Estimates, from a fitted model

Meanwhile, the ML-estimated melting temperature of Co2S3 (cobalt(III) sulfide) [Im-3m] is 1375 kelvin. Short answer: ML-estimated bandgap of BaMgSnSe4 is 1.54 electron-volts.